Task: estimate the ML-r2SCAN+U result for SrRaFeSnO6 in F-43m.
Answer: free-carrier plasma energy without interband screening 2.06 eV

Task: estimate the ML-DFT (r2SCAN) result for Sn3IrNi4La2 in P-4m2.
Answer: density ρ 9.06 g/cm³